Estimates, from a fitted model

# ML-estimated highest phonon frequency [wavenumbers]; ML-estimated bulk modulus [GPa]; ML-estimated Debye temperature [kelvins]; ML-estimated volume per atom [Å³ per atom]; ML-estimated melting point [K]
CoMnTeSe₆ | 270 36.9 209 23.4 868
Sr₄Zn₂Te₂H₂O₁₃ | 1414 106 380 12.33 1458
Li₂.₉₄K₀.₀₆NbO₄ | 810 91 561 9.56 1541
Gd₀.₅₁Bi₀.₄₉FeO₃ | 659 147 390 12.08 1602
Cu₂CoTeO₆ | 715 113 391 11.01 1274
AsO3 (P21/m) | 1036 53 419 12.70 893
Mg₅V₂Pb₃O₁₆ | 817 104 419 12.36 1422
KSrF3 | 340 43.7 336 18.83 1372
InBi3S2O4 | 495 80 246 17.55 1235
B5H4C2 (C2/c) | 3144 33.0 629 9.11 802
Cs₂K₀.₄Na₀.₆YF₆ | 479 33.7 255 19.34 1136
Al₀.₁NGa₀.₉ | 731 200 638 11.42 2146
rhombohedral Al₃Ge₄ (No. 160) | 351 71 348 20.4 761
TlH₄PCl₄ | 2149 9.2 142 20.5 323
GdFe₃(AlO₃)₄ | 789 219 679 9.66 1787
NiSb₃ | 230 88 239 23.1 947
CdBrI | 170 18.6 132 32.5 772
Er3ZnSiP5 | 450 87 337 20.3 1875
FeBi₂O₄ | 629 55 239 15.49 1196
PbBr4 | 225 11.3 102 36.1 394
K₂PtO₂ | 534 68 290 16.98 1280
Sr9Zr6P13 | 353 69 334 24.7 2016
CdFe₂Se₄ | 269 35.7 193 23.4 1092
Rb₃EuCl₆ | 254 16.4 153 34.9 979